Estimated by a model fitted to DFT

At the ML-estimated HSE06 hybrid DFT level, Si on Hf's site next to interstitial Co in monoclinic HfO2 in P21/c (remark: shallow levels aren't counted) shows a trap depth E_c − E_t (+2/+1) of 2.9 eV.